Machine-learning estimates, not calculations

{"formula": "antiperovskite K3OI(100) covered by orthorhombic PtSi(100)", "xc": "ML-r2SCAN+rVV10", "remark": "this method failed a lab check: work of separation", "work of separation W_sep [J m⁻²]": 2.17}
{"formula": "zinc-blende AlSb(100) covered by orthorhombic CaBr2(010)", "xc": "ML-r2SCAN+rVV10", "work of separation W_sep [J m⁻²]": 0.49}
{"formula": "P-3m1 CaMg2Sb2(0001) on P213 ZrOS(100)", "xc": "ML-r2SCAN+rVV10", "work of separation W_sep [J m⁻²]": 1.6}
{"formula": "body-centered tetragonal In(101) covered by hexagonal Co(10-11)", "xc": "ML-r2SCAN+rVV10", "work of separation W_sep [J m⁻²]": 2.44}